In place of calculations or measurements, all entries below give a machine-learned model's estimate of what the named method would yield. Some random noise has been added.

This section concerns Zn at an interstitial site in the interfacial region of Lu/Si(001) (remark: an idealized interface), whose segregation energy (best interface site versus semiconductor bulk, negative values favour pile-up) in estimated r2SCAN meta-GGA is -2.6 eV.
The predicted segregation energy (dopant energy at the best interface site minus that inside the semiconductor) for one C atom in an interstitial position at an interface site in the Ti/Ge(110) stack (remark: an idealized interface), using estimated r2SCAN meta-GGA, is about -4.27 eV.
The entry for one S atom in an interstitial position at the buried interface of Al (fcc)-covered Si(110) (remark: an idealized interface) records the estimated r2SCAN meta-GGA segregation energy per atom (most stable interface position minus a position inside the semiconductor) as about -4.0 eV.
The interface segregation energy that estimated r2SCAN meta-GGA assigns to Se substituting for Ge in the interfacial region of TiN/Ge(001) (remark: an idealized interface) is about -3.7 eV.
This section concerns an interface between Ir and Si(111) containing Sb substituting for Si (remark: an idealized interface), whose dopant segregation energy in estimated r2SCAN meta-GGA is -1.0 eV.
The estimated r2SCAN meta-GGA number for the interface segregation energy of the amorphous In₀.₉P₀.₁O₁.₆/Si(001) interface with the N_Si substitutional defect (remark: an idealized interface; a learned potential made the glass) is about -2.11 eV.
For one Nb atom in an interstitial position at the interface that SiGe(001) forms with amorphous Ca₀.₈Ge₀.₂O₁.₂ (remark: an idealized interface; a learned potential made the glass), the energy of segregation (dopant at the optimal interface site minus dopant in the semiconductor) expected from estimated r2SCAN meta-GGA is -1.0 eV.
Next is the Sb-on-Ge substitution at the Ge(111) face beneath a layer of Zr₃Si₂ (remark: an idealized interface), where estimated r2SCAN meta-GGA puts the segregation energy (best interface site versus semiconductor bulk, negative values favour pile-up) at -1.0 eV.
The estimated r2SCAN meta-GGA data give the interfacial segregation energy for an interface between W and Si(110) containing substitutional Mg (remark: an idealized interface) as about -2.4 eV.
Estimated r2SCAN meta-GGA | a single Ga atom replacing Si at the junction of LaSi₂ and SiGe(110) (remark: an idealized interface) | segregation energy (dopant energy at the best interface site minus that inside the semiconductor) | -0.8 eV
Our estimated r2SCAN meta-GGA estimate of the segregation energy for one Ni atom in an interstitial position where La meets Si(001) (remark: an idealized interface) is -1.8 eV.
For an interstitial Pd atom sitting between the NiSi film and the Ge(110) surface (remark: an idealized interface), we find the estimated r2SCAN meta-GGA interface segregation energy (lowest-energy interface site minus semiconductor bulk site) to be -2.00 eV.
This section concerns the Mn interstitial where ZrGe meets Si(111) (remark: an idealized interface), whose minimum segregation energy (interface minus semiconductor interior, at the most favourable site) in estimated r2SCAN meta-GGA is -2.8 eV.
The predicted segregation energy (energy change on moving the dopant from inside the semiconductor to its most stable interface site) for the Li_i defect at the Zr₂Si (relaxed from COD 2310931)/Si(111) interface (remark: an idealized interface), using estimated r2SCAN meta-GGA, is -0.5 eV.
Next is the Mn interstitial in the interfacial region of Sc/Ge(111) (remark: an idealized interface), where estimated r2SCAN meta-GGA puts the segregation energy (negative when the best interface site is more stable than a site inside the semiconductor) at -2.9 eV.
